Crystal; Space group; Theory; Energy-harvesting figure of merit FOM_max [GPa]
Sc2CrBO6; R3, rhombohedral; ML-PBEsol+U; 5.7
KZn2(BO3)I2; R32; ML-r2SCAN meta-GGA; 0.2
Ga7InP8; F-43m; ML-r2SCAN meta-GGA; 0.2
MnSc2SiO6; R3, rhombohedral; ML-r²SCAN+U and HSE06; 5.2